Values estimated by a neural network (not calculations):

Task: estimate the ML-r²SCAN+rVV10 result for SrHgSnS4 (space group Ama2).
Answer: mean electron effective mass 0.4 m_e

Task: estimate the ML-r²SCAN+rVV10 result for Na2EuCl4 (space group I4/mmm).
Answer: mean electron effective mass 0.5 m_e

Q: What does ML-DFT-r2SCAN give for AuSi29N40 (space group P1)?
A: The mean electron effective mass is 8 m_e.

Task: estimate the ML-DFT-r2SCAN result for BaMg5P4 (space group P-3m1).
Answer: mean electron effective mass 0.5 m_e